These calculated values have been blurred a little, so none is exact

Task: estimate the approximate HSE06 result for a carbon atom occupying an aluminum site paired with a lanthanum atom occupying an aluminum site in alpha-Al2O3 (remark: C_Al–La_Al(+3) may not be converged; the host may rearrange around C_Al–La_Al(+3)).
Answer: position of the +3/+2 level above the VBM 0.16 eV

Q: What does approximate HSE06 give for F on O's site next to N on O's site in cubic Y2O3 [Ia-3]?
A: The complex binding energy, F_O(+1) + N_O(-1) → F_O–N_O(0) is 0.7 eV.

Task: estimate the approximate HSE06 result for the -1 state of mobile interstitial F in GaN (wurtzite).
Answer: migration barrier (along [0 0 1]) 1.95 eV

Q: What does approximate HSE06 give for the F_C substitutional defect and a vacancy left by a missing C atom on neighbouring sites in 4H-SiC [P63mc]?
A: The +3/+2 level relative to the VBM is 1.5 eV.

Task: estimate the approximate HSE06 result for the Be_Al-Ca_Al complex in wurtzite AlN [P63mc].
Answer: ε(-1/-2) − E_V 2.25 eV

Task: estimate the approximate r2SCAN result for the Be interstitial in the +2 charge state in zinc-blende GaP.
Answer: migration enthalpy (in all three dimensions) 1.07 eV

Task: estimate the approximate HSE06 result for a nearest-neighbor pair of the B vacancy and C at a B site in cubic BN (remark: v_B(-3) may not be converged).
Answer: binding energy (positive if they attract) (Fermi level at the conduction band's bottom) 0.9 eV

Task: estimate the approximate HSE06 result for a vacancy on the O sublattice immediately neighbouring Zn occupying one Sn site in rutile SnO2.
Answer: fixed-charge binding energy (q = 0) 2.72 eV

Q: What does approximate HSE06 give for a nickel atom at an interstitial site beside a selenium atom occupying a silicon site in diamond cubic Si?
A: The binding energy (positive if they attract) (Fermi level at the valence band's top) is -0.11 eV.

Q: What does approximate HSE06 give for the nearest-neighbour configuration of one S atom in place of a host O atom and the Sn_Si substitutional defect in alpha-quartz SiO2 [P3221]?
A: The binding energy of the complex formed via S_O(+1) + Sn_Si(0) → S_O–Sn_Si(+1) is 0.87 eV.

Q: What does approximate HSE06 give for interstitial H paired with a vacancy on the Ga sublattice at nearest-neighbour distance in β-Ga2O3 (remark: v_Ga–H_i can rearrange into a lower defect; v_Ga can rearrange into a lower defect)?
A: The binding energy (positive if they attract) (between neutral defects) is 4.17 eV.

Task: estimate the approximate HSE06 result for a H_i interstitial beside a vacant gallium site in crystalline InGaZnO4, with Ga and Zn ordered in rows (remark: the host may rearrange around v_Ga(0); v_Ga can rearrange into a lower defect).
Answer: equilibrium binding energy at mid-gap 2.86 eV

Task: estimate the approximate HSE06 result for the nearest-neighbour configuration of an empty O lattice site and the H_i defect in monoclinic HfO2.
Answer: fixed-charge binding energy (q = -2) 0.88 eV

Task: estimate the approximate HSE06 result for aluminum on the magnesium site paired with titanium replacing a magnesium atom in periclase (MgO).
Answer: binding energy (positive if they attract) (Al_Mg(+1) + Ti_Mg(+1) → Al_Mg–Ti_Mg(+2)) -0.35 eV

Q: What does approximate HSE06 give for N on C's site next to a vacancy of C in C [Fd-3m]?
A: The energy gain upon N_C(+1) + v_C(-1) → N_C–v_C(0) is 3.38 eV.

Task: estimate the approximate HSE06 result for a vacancy of Ge next to interstitial F in diamond-cubic Ge [Fd-3m].
Answer: transition level above valence band (-1/-2) 0.62 eV

Task: estimate the approximate HSE06 result for La replacing a Hf atom paired with a Si atom occupying a Hf site in HfSiO4 [I41/amd] (remark: the host may rearrange around La_Hf–Si_Hf(+1)).
Answer: +2/+1 transition level relative to the CBM (downward) 7.24 eV

Q: What does approximate r2SCAN give for interstitial Ar in the 0 charge state in orthorhombic YF3 (remark: In r2SCAN another form that isn't compact lies up to 0.2 eV below the one that the barrier counts from)?
A: The rate-limiting migration barrier (along [0 1 0]) is 0.6 eV.

Task: estimate the approximate HSE06 result for a vacancy on the Sc sublattice as a nearest neighbour of one Mg atom in place of a host Sc atom in bixbyite Sc2O3 (remark: Mg_Sc–v_Sc(-4) may not be converged).
Answer: binding energy (positive if they attract) (Mg_Sc(-1) + v_Sc(-3) → Mg_Sc–v_Sc(-4)) -0.54 eV

Q: What does approximate HSE06 give for a complex of a vacancy on the Be site and a H_i interstitial in wurtzite BeO?
A: The energy released by the reaction v_Be(-1) + H_i(+1) → v_Be–H_i(0) is 3.09 eV.

Task: estimate the approximate HSE06 result for the Al_Ti-La_Sr pair in tetragonal SrTiO3 [I4/mcm] (remark: sensitive to the host's soft mode; the perfect host can distort, which the reference lacks).
Answer: binding energy with pair and constituents neutral 2.88 eV

Q: What does approximate HSE06 give for gallium at an arsenic site next to a V_As vacancy in zinc-blende GaAs (remark: Ga_As–v_As(-3) can rearrange into a lower defect; Ga_As–v_As can rearrange into a lower defect; v_As can rearrange into a lower defect)?
A: The energy lowering upon pairing, Ga_As(-2) + v_As(-1) → Ga_As–v_As(-3) is -0.2 eV.

Task: estimate the approximate r2SCAN result for the Au interstitial, q = +1 in Cu2O (cuprite) (remark: The lowest form's or the saddle's largest moves, in the smaller cell and then in HSE06, add up to over 0.8 Å, so HSE06's value is less sure).
Answer: activation energy for migration (in all three dimensions) 0.64 eV

Q: What does approximate HSE06 give for substitutional Cl on the Te site immediately neighbouring the As_Te substitutional defect in zinc-blende CdTe?
A: The energy gain upon As_Te(-1) + Cl_Te(+1) → As_Te–Cl_Te(0) is 0.44 eV.